Machine-learning estimates, not calculations

| Compound | Space group | Case | Functional | Remark | Result |
|---|---|---|---|---|---|
| c-diindium trioxide | - | lutetium substituting for indium next to iron substituting for indium | estimated HSE06 | - | binding energy (positive if they attract) (between neutral defects) 0.05 eV |
| 4H-carborundum | P63mc | manganese interstitial next to a vacancy on the silicon sublattice | ML-predicted HSE06 | shallow levels aren't counted | transition level above valence band (+2/+1) 0.47 eV |
| monoclinic ZrO2 | P21/c | In on Zr's site next to W on Zr's site | ML-predicted HSE06 | - | binding energy (positive if they attract) (In_Zr(-1) + W_Zr(+1) → In_Zr–W_Zr(0)) 0.35 eV |
| wurtzite aluminium nitride | P63mc | sodium substituting for aluminum next to magnesium substituting for aluminum | ML-predicted HSE06 | - | binding energy (positive if they attract) (between neutral defects) 0.63 eV |
| c-boron nitride | - | iron interstitial next to carbon substituting for nitrogen | surrogate HSE06 | shallow levels aren't counted | transition level above valence band (0/-1) 5.25 eV |
| Si | Fd-3m | Cu migration by the interstitial mechanism, diamond-cubic, charge -1 | ML-r2SCAN | - | migration barrier 0.51 eV |
| C (carbon) | Fd-3m | oxygen interstitial next to the nickel interstitial | ML-estimated HSE06 | - | binding energy (positive if they attract) (Ni_i(0) + O_i(-2) → Ni_i–O_i(-2)) 1.49 eV |
| ferroelectric orthorhombic hafnium(IV) oxide | - | potassium interstitial next to carbon substituting for oxygen | ML-predicted HSE06 | shallow levels aren't counted | transition level above valence band (+3/+1) 2.8 eV |
| β-trisilicon tetranitride | P63/m | sodium interstitial next to boron substituting for silicon | ML-HSE06 | - | binding energy (positive if they attract) (between neutral defects) 5.47 eV |
| α-Al2O3 | R-3c | Fe on Al's site next to Lu on Al's site | ML-estimated HSE06 | shallow levels aren't counted | transition level above valence band (+1/0) 1.24 eV |
| beta-gallium sesquioxide | - | germanium substituting for gallium next to boron substituting for gallium | estimated HSE06 | - | binding energy (positive if they attract) (between neutral defects) 0.08 eV |
| zinc-blende cadmium(II) telluride | F-43m | oxygen interstitial next to chlorine substituting for tellurium | ML-estimated HSE06 | - | binding energy (positive if they attract) (between neutral defects) 0.42 eV |
| periclase (magnesium monoxide) | - | yttrium substituting for magnesium next to strontium substituting for magnesium | ML-HSE06 | shallow levels aren't counted | transition level above valence band (0/-1) 6.39 eV |
| α-quartz silicon(IV) oxide | - | fluorine interstitial next to calcium substituting for silicon | ML-HSE06 | - | binding energy (positive if they attract) (Ca_Si(-2) + F_i(-1) → Ca_Si–F_i(-3)) -0.82 eV |
| quartz-type germanium(IV) oxide | - | oxygen self-interstitial next to a vacancy on the germanium sublattice | ML-HSE06 | shallow levels aren't counted | transition level above valence band (-1/-2) 3.72 eV |